Machine-learning estimates, not calculations

According to surrogate r²SCAN+rVV10, HfN(100) (Fm-3m)/In4Sn3O12(01-1) (P-1) (remark: this method failed a lab check: work of separation) has a W_sep of 3.35 J/m².

At the surrogate r²SCAN+rVV10 level, the Sc(0001)–La2O3(0001) (A-type sesquioxide type) interface (remark: this method failed a lab check: a work of adhesion's change between two substrates) shows a W_sep of 1.8 J/m².